# Values estimated by a neural network for known or invented materials

Task: estimate the ML-r²SCAN with HSE06 band edges result for a Hf2Pd/H-terminated diamond(110) stack (remark: this method failed a lab check).
Answer: electron barrier 4.9 eV

Task: estimate the ML-r²SCAN with HSE06 band edges result for a Pd5In3/α-Ga2O3(0001) stack (remark: this method failed a lab check).
Answer: electron barrier 1.6 eV